Surrogate-model predictions

Formula; Symmetry; System; Method; Remark; Result
Y3Al5O12; -; mobile interstitial W, q = +6, garnet; ML-HSE06; -; activation energy for migration 2.1 eV
CdTe; F-43m; Ru atom at an interstitial site, q = +3, zinc-blende; ML-predicted r2SCAN; -; diffusion barrier 1.12 eV
beta-Ga2O3; C2/m; extra, interstitial Li atom beside Sb on the Ga site; estimated HSE06; -; pair binding energy for a Fermi level at mid-gap -0.68 eV
diamond cubic Si; Fd-3m; substitutional S on the Si sublattice next to a Be interstitial; ML-HSE06; shallow levels aren't counted; ε(+2/+1) − E_V 0.45 eV
C; Fd-3m; Al on C's site next to interstitial Cu; estimated HSE06; shallow levels aren't counted; thermodynamic charge transition level (+1/0) from the valence band 0.36 eV
bulk 2H-WSe2; -; Zn_W substitution beside a Re_W substitution; ML-estimated HSE06; -; binding energy (positive if they attract) (between neutral defects) 1.37 eV
4H-SiC; -; Cl_Si-C_i complex; surrogate HSE06; -; binding energy (positive if they attract) (Cl_Si(-1) + C_i(0) → Cl_Si–C_i(-1)) 4.2 eV
zinc-blende GaAs; -; first-neighbour pair formed by Al substituting for Ga and As on the Ga sublattice; ML-HSE06; -; neutral-state association energy 0.08 eV
MgO; Fm-3m; Ti on the Mg sublattice with a single La atom replacing Mg as its nearest neighbour; surrogate HSE06; -; binding energy with the Fermi level at mid-gap -0.33 eV
α-quartz SiO2; -; Cr interstitial beside a Sn_Si substitution; ML-HSE06; shallow levels aren't counted; +1/0 ionization level above the VBM 3.77 eV
Al2O3; C2/m; interstitial N diffusion, θ-phase, charge +1; ML-HSE06; -; rate-limiting migration barrier 1.77 eV
bixbyite In2O3; -; Mo_In-Ni_i pair; ML-HSE06; shallow levels aren't counted; +4/+3 charge-state transition energy above the VBM 1.07 eV
rutile SnO2; P42/mnm; complex of a vacancy left by a missing Sn atom and the Be interstitial at nearest-neighbour separation; ML-predicted HSE06; shallow levels aren't counted; -1/-2 level below the conduction band minimum 0.76 eV
wurtzite ZnO; P63mc; silicon in place of one oxygen atom beside lithium replacing a zinc atom; ML-estimated HSE06; -; binding energy (attraction positive) for Li_Zn(-1) + Si_O(+2) → Li_Zn–Si_O(+1) 1.88 eV
BN; P63/mmc; Co_int^0, hexagonal; surrogate HSE06; -; diffusion barrier 0.13 eV
Si2N2O; Cmc21; C_N substitution paired with an yttrium atom occupying a silicon site; ML-HSE06; -; binding energy (positive if they attract) (C_N(0) + Y_Si(0) → C_N–Y_Si(0)) 0.54 eV
cubic Sc2O3; -; substitutional carbon on the scandium sublattice paired with a cobalt atom at an interstitial site; ML-predicted HSE06; -; binding energy of the 0 complex 2.38 eV
β-Si3N4; -; B at a site normally held by Si paired with one Sc atom in place of a host Si atom at nearest-neighbour distance; ML-predicted HSE06; shallow levels aren't counted; transition level above valence band (0/-1) 0.95 eV
Cu2O; Pn-3m; Re_Cu-Si_Cu pair; estimated HSE06; -; Fermi-level-dependent binding energy at the conduction band's bottom 0.4 eV
2H-WS2; -; Be_W-K_W complex; ML-estimated HSE06; shallow levels aren't counted; energy of the +1/0 transition below the conduction band bottom 1.39 eV
HfZrO4; Pc; nearest-neighbour configuration of Ta occupying one Zr site and an interstitial H atom, an ordered alloy; surrogate HSE06; shallow levels aren't counted; -1/-2 charge-state transition energy above the VBM 5.02 eV
monoclinic HfO2; -; P_Hf-W_Hf complex; surrogate HSE06; shallow levels aren't counted; ε(-2/-3) measured down from the conduction band edge 0.72 eV
ZrSiO4; I41/amd; interstitial Hf [+4], zircon-type; ML-predicted HSE06; -; migration barrier 1.46 eV
wurtzite AlN; -; extra, interstitial Cl atom beside Nb at an Al site; estimated HSE06; -; binding energy for all-neutral constituents 2.2 eV
ZrO2; -; W(i) with charge +6, tetragonal; ML-predicted HSE06; -; migration enthalpy 2.65 eV
germanium; -; Cd on Ge's site next to S on Ge's site; ML-HSE06; -; binding energy with pair and constituents neutral 2.64 eV
rhombohedral LaAlO3; R-3c; Y on Al's site next to interstitial Cu; ML-HSE06; shallow levels aren't counted; E_C − ε(+2/+1) 3.11 eV
ZnS; -; Zn-site Sc with an adjacent Zn vacancy [-1], zinc-blende; surrogate r2SCAN; -; energy barrier for diffusion (excluding formation) 1.44 eV
rutile (TiO2); -; N replacing an O atom beside substitutional C on the O sublattice; estimated HSE06; -; binding energy of the +5 complex 1.5 eV
zinc-blende GaP; -; interstitial Sb atoms [+1]; ML-r2SCAN; -; kinetic barrier to long-range diffusion 0.87 eV
zinc-blende ZnTe; -; nearest-neighbour pair of the Sb_Zn substitutional defect and a single Be interstitial; ML-predicted HSE06; -; complex binding energy, Sb_Zn(0) + Be_i(+2) → Sb_Zn–Be_i(+2) 0.34 eV
ZrN; Fm-3m; N-site Pt with an adjacent N vacancy, rock-salt; ML-r2SCAN; -; energy barrier for diffusion (excluding formation) 3.84 eV